Estimated by a model fitted to DFT

surrogate HSE06 predicts that S on the Si sublattice as a nearest neighbour of the Li interstitial in 3C-SiC [F-43m] (remark: shallow levels aren't counted) has a ε(+2/+1) above the valence band maximum of 1.15 eV.
ML-HSE06 predicts that B replacing a Hf atom paired with W at a Hf site in polar orthorhombic HfO2 (remark: shallow levels aren't counted) has a ε(-6/-7) − E_V of 5.95 eV.